All results below come from a machine-learned surrogate that estimates what the named method would give; none is a calculation or measurement. Some random noise has been added.

For Au(001) deposited over S at a dose of 1.3e15 cm^-2 on IrO2(110) (rutile structure) (remark: not checked against measurements), the relaxed separation work (lower of the values for leaving the impurity on the film or on the substrate) at the estimated r2SCAN level of theory is 0.5 J/m².
When Ni on the Ga sublattice paired with Te substituting for As at nearest-neighbour distance in InGaAs2 (P-4m2) (remark: all defects neutral) is treated with estimated HSE06, the binding energy is 0.7 eV.
The predicted relaxed work of separation (cost per unit area of detaching the film, with the impurity on the more favourable face) for W(110) in contact with NbO(110) (niobium monoxide structure) across an interface containing a sheet density of 6.0e14 B atoms per cm² (remark: not checked against measurements), using estimated r2SCAN, is about 3.8 J/m².
For an extra Pt atom between lattice sites trapped by a cluster of three Te substituted next to a vacancy in Si (remark: all defects neutral), estimated HSE06 gives the interstitial-to-cluster binding energy as 1.8 eV.
We report the estimated r2SCAN interfacial work of separation for a film of La(001) on B-ended TiB2(0001) (aluminium diboride structure) with S at a dose of 3.2e14 cm^-2 at the interface (remark: not checked against measurements) as about 3.38 J/m².
